Machine-learning estimates, not calculations

a trigonal Ni2In3 (0001)/rhombohedral SnSb2Te4 (0001) junction was studied in surrogate r²SCAN+rVV10 (remark: this method failed a lab check: work of separation), where its work of separation equals 0.83 J/m². an α-MoB (001)/hexagonal PtSn (10-10) junction was studied in surrogate r²SCAN+rVV10, where its work of separation equals 1.95 J/m². P4/mmm TiAlN2(110) [rock salt (100)] on I4/mcm Hf2Si(001) was studied in surrogate r²SCAN+rVV10, where its work of separation equals 3.26 J/m². Within surrogate r²SCAN+rVV10, Y (0001) on top of Mo5Si3 (101) (remark: this method has passed no lab check, and failed one on pairs that react) is found to have a work of separation of 3.55 J/m². Within surrogate r²SCAN+rVV10, an orthorhombic Rb2PtS2 (011)/cubic SrSe (100) junction is found to have a work of separation of 0.3 J/m². Cmcm HfGe2(010) on P63/mmc AuSn(10-10) was studied in surrogate r²SCAN+rVV10, where its work of separation equals 1.65 J/m². an orthorhombic FeP2 (101)/tetragonal Rb2HgO2 (101) junction was studied in surrogate r²SCAN+rVV10, where its work of separation equals 0.33 J/m². Within surrogate r²SCAN+rVV10, an AlB2-type YSi2 (10-10)/α-NdB3O6 (10-1) junction (remark: this method failed a lab check: work of separation) is found to have a work of separation of 0.44 J/m². Within surrogate r²SCAN+rVV10, a cubic CaS (100)/monoclinic HfSe3 (101) junction is found to have a work of separation of 0.3 J/m². Within surrogate r²SCAN+rVV10, a D03 LaMg3 (100)/β-Mo2N (001) junction is found to have a work of separation of 2.45 J/m². a B27-TiB (001)/tetragonal CaO2 (001) junction was studied in surrogate r²SCAN+rVV10 (remark: this method failed a lab check: work of separation), where its work of separation equals 7.71 J/m². a cubic V3Ge (110)/skutterudite IrAs3 (110) junction was studied in surrogate r²SCAN+rVV10 (remark: this method failed a lab check: work of separation), where its work of separation equals 4.4 J/m².